Surrogate-model predictions

Within ML-r²SCAN+rVV10, the Cmcm indium(I) iodide (001)/Pna21 zinc chloride (110) interface is found to have a work of separation per unit area of 0.45 J/m2.
Within ML-r²SCAN+rVV10, the Cmcm chromium monoboride (111)/Fm-3m sodium oxide (111) interface (remark: this method failed a lab check: work of separation) is found to have a work of separation per unit area of 0.63 J/m2.
Within ML-r²SCAN+rVV10, I4/mmm Ba2ZrO4(001) on I4/mmm Ba4Sb2O(001) is found to have a work of separation per unit area of 0.57 J/m2.
Within ML-r²SCAN+rVV10, the bismuth(0001)–TiO2-terminated strontium titanate (001) interface (remark: this method failed a lab check: a work of adhesion's change between two substrates) is found to have an interface separation energy of 0.41 J/m2.
Within ML-r²SCAN+rVV10, the I-43d yttrium sesquicarbide (100)/I4/mcm Ba3TiS5(001) interface (remark: this method failed a lab check: work of separation) is found to have a work of separation per unit area of 1.53 J/m2.
Within ML-r²SCAN+rVV10, P63mc AlN(11-20) on R-3 BaSnF6(10-10) is found to have a work of separation per unit area of 1.93 J/m2.
the R-3m B13C2(0001)/P-3m1 titanium ditelluride (0001) interface was studied in ML-r²SCAN+rVV10, where its work of separation per unit area equals 1.15 J/m2.
Within ML-r²SCAN+rVV10, P63/mmc V2AlC(0001) on Pnma Ni2Si(101) is found to have a work of separation per unit area of 4.91 J/m2.